Surrogate-model predictions

With ML-HSE, we obtain for P on N's site next to interstitial C in β-Si3N4 (P63/m) (remark: shallow levels aren't counted) a (+2/+3) level's depth below the conduction band minimum of 5.7 eV.

With ML-predicted HSE, we obtain for a substitutional Ni impurity at the Si site paired with interstitial C (Ni(Si)–C(i)) in 4H-carborundum (remark: shallow levels aren't counted) a (-2/-1) level's depth below the conduction band minimum of 0.53 eV.